Surrogate-model predictions

Q: What does ML-estimated r2SCAN+rVV10 give for the orthorhombic CaZrO<sub>3</sub>(001)/orthorhombic CsPbBr<sub>3</sub>(010) interface?
A: The work of interfacial separation is 0.7 J/m^2.

Task: estimate the ML-estimated r2SCAN+rVV10 result for P-6m2 ZrTe(11-20) on Pnma NiGe(101).
Answer: work of interfacial separation 2.2 J/m^2

Task: estimate the ML-estimated r2SCAN+rVV10 result for the orthorhombic BaZnF<sub>4</sub>(110)/monoclinic Ga<sub>4</sub>GeO<sub>8</sub>(001) interface.
Answer: work of interfacial separation 0.8 J/m^2

Q: What does ML-estimated r2SCAN+rVV10 give for the hexagonal Co(0001)/hexagonal Pd<sub>2</sub>Si(0001) interface?
A: The work of interfacial separation is 3.6 J/m^2.

Task: estimate the ML-estimated r2SCAN+rVV10 result for Ca(111) on SiO<sub>2</sub>(101) (α-cristobalite structure) (remark: this method failed a lab check: a work of adhesion's change between two substrates).
Answer: work of separation (WoS) 0.8 J/m^2

Q: What does ML-estimated r2SCAN+rVV10 give for the cubic Li<sub>2</sub>Te(110)/tetragonal AgInS<sub>2</sub>(101) interface?
A: The work of interfacial separation is 0.8 J/m^2.

Task: estimate the ML-estimated r2SCAN+rVV10 result for the hexagonal Ta<sub>3</sub>AlC<sub>2</sub>(0001)/monoclinic TaSb<sub>2</sub>(10-1) interface.
Answer: work of interfacial separation 2.5 J/m^2

Q: What does ML-estimated r2SCAN+rVV10 give for the WC-type MoP(10-11)/rhombohedral BiAlO<sub>3</sub>(11-20) interface (remark: this method failed a lab check: work of separation)?
A: The work of interfacial separation is 2.1 J/m^2.

Q: What does ML-estimated r2SCAN+rVV10 give for I4/mmm ZrH2(101) on Cmcm ScGe2(010)?
A: The work of interfacial separation is 2.4 J/m^2.

Task: estimate the ML-estimated r2SCAN+rVV10 result for the tetragonal Ta<sub>2</sub>B(001)/orthorhombic YGe<sub>3</sub>(010) interface.
Answer: work of interfacial separation 4.3 J/m^2

Task: estimate the ML-estimated r2SCAN+rVV10 result for the tetragonal V<sub>3</sub>B<sub>2</sub>(110)/hexagonal Sc<sub>5</sub>Ge<sub>3</sub>(10-10) interface.
Answer: work of interfacial separation 4.4 J/m^2

Task: estimate the ML-estimated r2SCAN+rVV10 result for the hexagonal Mg(10-10)/tetragonal TaMoN(001) interface.
Answer: work of interfacial separation 1.5 J/m^2

Q: What does ML-estimated r2SCAN+rVV10 give for Cmcm ZrGe2(001) on I4/mmm In(110)?
A: The work of interfacial separation is 1.3 J/m^2.

Q: What does ML-estimated r2SCAN+rVV10 give for Fm-3m Cs2SnCl6(110) on Cmc21 BaZnF4(010)?
A: The work of interfacial separation is 0.2 J/m^2.

Task: estimate the ML-estimated r2SCAN+rVV10 result for the orthorhombic TiSi(001)/orthorhombic KCuO<sub>2</sub>(010) interface (remark: this method failed a lab check: work of separation).
Answer: work of interfacial separation 1.3 J/m^2

Q: What does ML-estimated r2SCAN+rVV10 give for Fm-3m TmN(100) on P42/mnm SnO2(100)?
A: The work of interfacial separation is 1.1 J/m^2.